Machine-learning estimates, not calculations

Within ML-predicted r2SCAN+rVV10, Fm-3m NiSi2(111) on Fm-3m LuS(100) is found to have a work of separation of 1.89 J/m².